formula & space group & functional & remark & result \\
\hline
tetragonal Co₃Fe₂Ba₂Si₁₂Ge & I4/mmm, no. 139 & ML-HSE & - & predicted band gap 0.0 eV \\
amorphous 47TiO₂-43.7SiO₂-9.3Al₂O₃ (mol%) & - & ML-r²SCAN & a learned potential made the glass & formation energy -3.0 eV/atom \\